Estimated by a model fitted to DFT

Compound & Space group & System & Theory & Result \\
\hline
m-ZrO$_2$ & - & Nb–Fe complex ($\mathrm{Nb_{Zr}}$–$\mathrm{Fe_{i}}$) & ML-HSE06 & pair binding energy (positive means attraction) for $\mathrm{Nb_{Zr}}$[+] + $\mathrm{Fe_{i}}$[3+] → ($\mathrm{Nb_{Zr}}$-$\mathrm{Fe_{i}}$)[4+] -0.44 eV \\
3C-SiC & F$\bar{4}$3m & B–S complex ($\mathrm{B_{C}}$–$\mathrm{S_{Si}}$) & ML-predicted HSE06 & pair binding energy (positive means attraction) for $\mathrm{B_{C}}$[−] + $\mathrm{S_{Si}}$[2+] → ($\mathrm{B_{C}}$-$\mathrm{S_{Si}}$)[+] 2.22 eV \\
w-AlN & - & La–N complex ($\mathrm{La_{Al}}$–$\mathrm{N_{Al}}$) & ML-estimated HSE06 & pair binding energy (positive means attraction) for $\mathrm{La_{Al}}$[0] + $\mathrm{N_{Al}}$[0] → ($\mathrm{La_{Al}}$-$\mathrm{N_{Al}}$)[0] 1.06 eV \\
alpha-quartz SiO2 & P3221 & P on O's site next to Zr on Si's site & surrogate HSE06 & pair binding energy (positive means attraction) for $\mathrm{P_{O}}$[2+] + $\mathrm{Zr_{Si}}$[0] → ($\mathrm{P_{O}}$-$\mathrm{Zr_{Si}}$)[2+] 1.81 eV \\
cubic Sc2O3 & Ia-3 & Y on Sc's site next to interstitial Cl & ML-estimated HSE06 & pair binding energy (positive means attraction) for $\mathrm{Y_{Sc}}$[0] + $\mathrm{Cl_{i}}$[0] → ($\mathrm{Y_{Sc}}$-$\mathrm{Cl_{i}}$)[0] 0.33 eV \\
hexagonal BN & - & C–Si complex ($\mathrm{C_{B}}$–$\mathrm{Si_{B}}$) & ML-estimated HSE06 & pair binding energy (positive means attraction) for neutral defects 0.94 eV \\
A-La$_2$O$_3$ & - & C–Re complex ($\mathrm{C_{La}}$–$\mathrm{Re_{La}}$) & estimated HSE06 & pair binding energy (positive means attraction) for $\mathrm{C_{La}}$[5−] + $\mathrm{Re_{La}}$[2−] → ($\mathrm{C_{La}}$-$\mathrm{Re_{La}}$)[7−] 0.26 eV \\
zinc blende InP & F$\bar{4}$3m & vacancy–C complex ($\mathrm{V_{P}}$–$\mathrm{C_{i}}$) & ML-HSE06 & pair binding energy (positive means attraction) for Fermi energy at mid-gap 1.97 eV \\
HfSiO$_4$ & I4$_1$/amd & B–Co complex ($\mathrm{B_{Hf}}$–$\mathrm{Co_{i}}$) & ML-HSE06 & pair binding energy (positive means attraction) for Fermi energy at the valence band edge 1.43 eV \\
alpha-Al$_2$O$_3$ & - & N–Nb complex ($\mathrm{N_{O}}$–$\mathrm{Nb_{Al}}$) & surrogate HSE06 & pair binding energy (positive means attraction) for $\mathrm{N_{O}}$[−] + $\mathrm{Nb_{Al}}$[2+] → ($\mathrm{N_{O}}$-$\mathrm{Nb_{Al}}$)[+] 2.11 eV \\
Si-I & - & Ga–I complex ($\mathrm{Ga_{Si}}$–$\mathrm{I_{Si}}$) & surrogate HSE06 & pair binding energy (positive means attraction) for $\mathrm{Ga_{Si}}$[−] + $\mathrm{I_{Si}}$[+] → ($\mathrm{Ga_{Si}}$-$\mathrm{I_{Si}}$)[0] 1.14 eV \\
zinc blende GaAs & - & Ba–Ca complex ($\mathrm{Ba_{Ga}}$–$\mathrm{Ca_{Ga}}$) & estimated HSE06 & pair binding energy (positive means attraction) for $\mathrm{Ba_{Ga}}$[+] + $\mathrm{Ca_{Ga}}$[−] → ($\mathrm{Ba_{Ga}}$-$\mathrm{Ca_{Ga}}$)[0] 0.46 eV \\
cubic diamond (C) & - & In–C complex ($\mathrm{In_{C}}$–$\mathrm{C_{i}}$) & ML-estimated HSE06 & pair binding energy (positive means attraction) for neutral defects 3.33 eV \\
ordered Hf$_{0.5}$Zr$_{0.5}$O$_2$ & Pc & Mg–Zn complex ($\mathrm{Mg_{Hf}}$–$\mathrm{Zn_{Zr}}$), ordered alloy & ML-HSE06 & pair binding energy (positive means attraction) for Fermi energy at the conduction band edge -0.58 eV \\
Cu$_2$O & Pn$\bar{3}$m & W–Li complex ($\mathrm{W_{Cu}}$–$\mathrm{Li_{i}}$) & surrogate HSE06 & pair binding energy (positive means attraction) for Fermi energy at the conduction band edge 0.55 eV \\
wurtzite ZnO & P63mc & P on O's site next to Sr on Zn's site & ML-HSE06 & pair binding energy (positive means attraction) for $\mathrm{P_{O}}$[0] + $\mathrm{Sr_{Zn}}$[0] → ($\mathrm{P_{O}}$-$\mathrm{Sr_{Zn}}$)[0] -0.03 eV \\
HfO$_2$ & Pca2$_1$ & C–Be complex ($\mathrm{C_{Hf}}$–$\mathrm{Be_{i}}$) & surrogate HSE06 & pair binding energy (positive means attraction) for $\mathrm{C_{Hf}}$[4−] + $\mathrm{Be_{i}}$[2−] → ($\mathrm{C_{Hf}}$-$\mathrm{Be_{i}}$)[6−] 2.2 eV \\
wurtzite GaN & P63mc & In on Ga's site next to Ni on Ga's site & ML-estimated HSE06 & pair binding energy (positive means attraction) for neutral defects 0.03 eV \\
InGaZnO$_4$ & P2/m & Ga–Nb complex ($\mathrm{Ga_{Zn}}$–$\mathrm{Nb_{In}}$), ordered alloy & estimated HSE06 & pair binding energy (positive means attraction) for neutral defects -0.56 eV \\
CuAu-type In$_{0.5}$Ga$_{0.5}$As & - & Cl–Cr complex ($\mathrm{Cl_{As}}$–$\mathrm{Cr_{i}}$), ordered alloy & ML-estimated HSE06 & pair binding energy (positive means attraction) for $\mathrm{Cl_{As}}$[0] + $\mathrm{Cr_{i}}$[+] + e⁻ → ($\mathrm{Cl_{As}}$-$\mathrm{Cr_{i}}$)[0] 0.59 eV \\
α-quartz GeO$_2$ & P3$_1$21 & Cl–Cl complex ($\mathrm{Cl_{i}}$–$\mathrm{Cl_{i}}$) & ML-HSE06 & pair binding energy (positive means attraction) for $\mathrm{Cl_{i}}$[0] + $\mathrm{Cl_{i}}$[0] → ($\mathrm{Cl_{i}}$-$\mathrm{Cl_{i}}$)[0] 1.91 eV \\
bixbyite In2O3 & Ia-3 & Fe on In's site next to interstitial H & ML-HSE06 & pair binding energy (positive means attraction) for Fermi level at the host's own trapped hole's level -0.18 eV \\
zinc-blende ZnS & F-43m & B on Zn's site next to Zr on Zn's site & ML-predicted HSE06 & pair binding energy (positive means attraction) for $\mathrm{B_{Zn}}$[+] + $\mathrm{Zr_{Zn}}$[2+] → ($\mathrm{B_{Zn}}$-$\mathrm{Zr_{Zn}}$)[3+] -0.53 eV \\
monoclinic Ga$_2$O$_3$ & - & As–O complex ($\mathrm{As_{O}}$–$\mathrm{O_{i}}$) & estimated HSE06 & pair binding energy (positive means attraction) for $\mathrm{As_{O}}$[3+] + $\mathrm{O_{i}}$[0] → ($\mathrm{As_{O}}$-$\mathrm{O_{i}}$)[3+] 2.58 eV \\